Neither calculated nor measured, every value below is a machine-learned model's estimate of what the named method would find. Some random noise has been added.

The estimated r2SCAN result for the separation energy per unit area (after relaxation, impurity kept on the side that minimizes the energy) of Sn(100) in contact with α-cristobalite-type SiO2(111) across an interface containing F at an areal density of 4.8 nm^-2 (remark: not checked against measurements) is about 0.25 J/m2.
What does estimated HSE06 give for the pair binding energy of a defect pair in ZnSe (F-43m) with one Mn atom in place of a host Zn atom next to one Sb atom in place of a host Se atom (remark: all defects neutral)? 3.19 eV.
The estimated r2SCAN+rVV10 number for the relaxed work of separation of the interface between Co(0001) and TaN-ended Ta2N(-12-11) (ε-Fe2N structure) containing Zr at a dose of 6.9e14 cm^-2 (remark: this method has passed no lab check, and failed one on pairs that react) is 3.11 J/m2.
Checked the estimated r2SCAN+rVV10 work of separation after relaxation for the Ag(001)/rutile-type SnO2(101) boundary decorated with 1.3e15 atoms/cm² of C (remark: this method failed a lab check: a work of adhesion's change between two substrates) and got about 0.6 J/m2.
Estimated r2SCAN+rVV10 film-substrate work of separation (including relaxation, with the impurity remaining on the surface where it is more stable) for Cr(110) deposited over 0.42 ML of F on TiB(101) (FeB structure) (remark: this method has passed no lab check, and failed one on pairs that react): 1.22 J/m².
In this work, the association energy (energy released on pairing, with all species neutral) for the P_As substitutional defect and interstitial Ta in adjacent positions in the BAs (F-43m) lattice at the estimated HSE06 level is 0.5 eV.
When an extra vanadium atom between lattice sites placed at the GdSi2-on-Si(001) interface (remark: an idealized interface) is treated with estimated r2SCAN, the minimum segregation energy (interface minus semiconductor interior, at the most favourable site) is -2.3 eV.
